Estimated by a model fitted to DFT

hexagonal TaSi$_{2}$(10$\bar{1}$1)/fcc Ni(100) interface; ML-predicted r²SCAN+rVV10; work of separation 5.03 J/m2
tetragonal TiAlN$_{2}$(001) [rock salt (100)]/cubic ZrC(100) interface; ML-predicted r²SCAN+rVV10; work of separation 2.06 J/m2
orthorhombic BaAg$_{2}$(011)/orthorhombic LaOS(110) interface; ML-predicted r²SCAN+rVV10 (remark: this method failed a lab check: work of separation); work of separation 1.84 J/m2
Cmcm HfGe2(021) on Fm-3m TiC(100); ML-predicted r²SCAN+rVV10; work of separation 1.8 J/m2
trigonal SiO$_{2}$(10$\bar{1}$0)/tetragonal CdSnAs$_{2}$(110) interface; ML-predicted r²SCAN+rVV10; work of separation 1.41 J/m2
monoclinic HfS$_{3}$(001)/cubic SrF$_{2}$(111) interface; ML-predicted r²SCAN+rVV10; work of separation 0.29 J/m2
P4/nmm SmSF(001) on Pnma YScO3(100); ML-predicted r²SCAN+rVV10; work of separation 1 J/m2
L12 Ni$_{3}$Si(111)/hexagonal Na$_{3}$P(0001) interface; ML-predicted r²SCAN+rVV10 (remark: this method failed a lab check: work of separation); work of separation 0.9 J/m2